A fitted model's guesses for possibly hypothetical materials (not simulated directly).

crystal  space group  case  method  γ_surf [J/m²]
U2AlC2  I4/mmm, No. 139  (103) surface  ML-r2SCAN  1.61